ML-DD-RSH-CAM with spin-orbit coupling predicts that CaGeP2 (space group C2/c) has an estimated energy band gap of 1.62 eV.